Estimates, from a fitted model

Columns: ML-estimated shear modulus μ [GPa]; ML-estimated Debye temperature [K]; ML-estimated mean atomic volume [Å³ per atom]; ML-estimated α_L [10⁻⁶/K]
Ta₂Te₂S₉: 18, 199, 23.0, 14.4
Al₀.₉₈Fe₀.₀₂HO₂: 110, 905, 7.51, 8.5
CrFe₀.₄S₀.₆Ni: 66, 378, 12.45, 13.4
Pnma CdLa₂O₄: 45, 341, 16.16, 11.1
Im3̄m Ti₀.₈₈₅Cr₀.₁₀₀₈P₀.₀₁₁₂O₀.₀₀₁₈: 42, 342, 16.84, 10.0
Tl₅S₃: 7.9, 103, 28.0, 21.8
Ca₀.₉₉Sr₀.₀₁CO₃: 34, 497, 11.83, 20.6
Pm3̄m Al₀.₂Ga₀.₆Co₆.₃₂W₀.₈₈: 90, 433, 11.61, 11.1